Estimates for ideal, clean interfaces

crystal  theory  remark  result
Sr₂Ge(001) [Pnma] with a TiGa₃(001) [I4/mmm] overlayer  ML-predicted r²SCAN+rVV10  this method failed a lab check: work of separation  interface separation energy 1.36 J/m2
P-6m2 MoC(11-20) on Im-3m W(110)  ML-predicted r²SCAN+rVV10  -  interface separation energy 5.38 J/m2
IrGe(001) [Pnma] with a Pd₄S(110) [P4̄2₁c] overlayer  ML-predicted r²SCAN+rVV10  -  interface separation energy 3.45 J/m2
Hf(0001)/Si-terminated V₃Si(111) (A15 type)  ML-predicted r²SCAN+rVV10  this method has passed no lab check, and failed one on pairs that react  work of interfacial separation per unit area 4.02 J/m2